Machine-learning estimates, not calculations

| formula | space group | case | theory | remark | result |
|---|---|---|---|---|---|
| α-quartz silica | - | Sc-Ge pair (ScSi–GeSi) | estimated HSE06 hybrid DFT | shallow levels aren't counted | transition level above valence band (0/-1) 1.52 eV |
| zincblende Si0.5Ge0.5 | - | Al-Ag pair (AlSi–AgSi), ordered alloy phase | ML-HSE06 hybrid DFT | shallow levels aren't counted | transition level above valence band (-1/-2) 0.68 eV |
| aluminum nitride | - | complex of an interstitial vanadium atom and substitutional S on the N site | ML-estimated HSE06 hybrid DFT | shallow levels aren't counted | transition level above valence band (+1/0) 4.62 eV |
| zinc-blende ZnSe | F-43m | Al on Zn's site next to interstitial Mn | estimated HSE06 hybrid DFT | shallow levels aren't counted | transition level above valence band (+1/0) 1.98 eV |